C(100) [Fd-3m] with a RbSmSe2(0001) [R-3m] overlayer / ML-r²SCAN+rVV10 with HSE06 band edges (remark: 4f levels left out) / valence band discontinuity ΔEv (positive if higher in RbSmSe2): 1.85 eV
Ga3PtHo2 [Cm] / ML-r²SCAN / bulk modulus: 101 GPa
Lu3Sm5Sr8O21 [I-43m] / ML-r²SCAN / directionally averaged lattice thermal conductivity κl at 300 K for a monoisotopic composition (Peierls–Boltzmann equation, r2SCAN): 2.30 W/m-K
YMnInO5 [P21/c], Y vacancy / ML-r²SCAN with HSE06 band edges (remark: further charges may be stable) / (0/-) acceptor level above the valence band: 1.27 eV
AlSn4Ir2Co3 [C2/m], (001) surface plane / ML-r²SCAN / E_surf: 1.14 J m-2
TcGa14CaO24 [P-1] / ML-r²SCAN / shear modulus: 74 GPa
HfK2F4Cl2 [C2/m] / ML-r²SCAN+rVV10 / mh*: 3.7 m₀
I in W at 550 K / ML-r²SCAN / free energy of grain boundary segregation: -2.37 eV
ThBe2Ba2O6 [C2/m], (001) surface plane / ML-RPBE / CH3 adsorption energy (RPBE): 1.95 eV
Y3N [Pnma], (011) surface plane / ML-r²SCAN / E_surf: 1.14 J m-2
Ti2K2HO6F [P1] / ML-r²SCAN+U / αV/3 at 300 K: 18.4 ppm/°C
MgNiTiO(PO4)2 [Pnma], (001) surface / ML-r²SCAN+U / IP: 7.01 eV